Surrogate-model predictions

surrogate HSE06 predicts that the first-neighbour pair formed by one P atom in place of a host Ti atom and one Co atom in an interstitial position in tetragonal SrTiO3 has a binding energy (positive if they attract) (Fermi level at the host's own trapped hole's level) of 0.39 eV.

surrogate HSE06 predicts that N in place of one F atom next to a N_i interstitial in CaF2 (Fm-3m) has a binding energy of the complex formed via N_F(-2) + N_i(-1) → N_F–N_i(-3) of -0.8 eV.

ML-HSE06 gives an empty Zn lattice site in the first coordination shell of Mn on the Zn sublattice in wurtzite ZnO (P63mc) a binding energy (positive if they attract) (Mn_Zn(+1) + v_Zn(-1) → Mn_Zn–v_Zn(0)) of 1.3 eV.

estimated HSE06 gives an interstitial Fe atom in the first coordination shell of substitutional C on the N site in wurtzite GaN a charge-neutral pair binding energy of 2.83 eV.

ML-predicted HSE06 predicts that the 1NN complex of B occupying one Zr site with the H_i defect in Hf0.5Zr0.5O2 in hafnia's polar orthorhombic form, with Hf and Zr in alternate (001) planes (remark: shallow levels aren't counted) has a ε(0/-2) above the valence band maximum of 4.2 eV.

ML-estimated HSE06 gives Cl substituting for O immediately neighbouring a single Hf atom replacing Sn in tetragonal SnO a binding energy evaluated at the conduction band's bottom of 0 eV.

surrogate HSE06 predicts that Na in place of one Hf atom next to a vacant Hf site in monoclinic HfO2 (P21/c) has a binding energy associated with Na_Hf(-1) + v_Hf(0) → Na_Hf–v_Hf(-1) of 1.46 eV.

surrogate HSE06 gives the nearest-neighbour pair of F at an interstitial site and Si substituting for Sb in zinc-blende GaSb a reaction energy gain for Si_Sb(-1) + F_i(-1) → Si_Sb–F_i(-2) of -0.13 eV.

ML-estimated r2SCAN predicts that migration of interstitial C in GaAs (F-43m) (zinc-blende, charge -2) has a hopping barrier for long-range diffusion of 1.04 eV.

ML-HSE06 predicts that a vacant Al site beside La replacing an Al atom in θ-Al2O3 has a pair binding energy at total charge -3 of 0.64 eV.

surrogate HSE06 gives aluminum on the zirconium site next to tin replacing a zirconium atom in monoclinic ZrO2 (P21/c) (remark: shallow levels aren't counted) a -1/-3 ionization level above the VBM of 4.21 eV.

ML-HSE06 gives the P-on-O substitution and one As atom in place of a host Si atom on neighbouring sites in low quartz (SiO2) a pair binding energy (As_Si(+1) + P_O(+2) → As_Si–P_O(+3)) of 0.18 eV.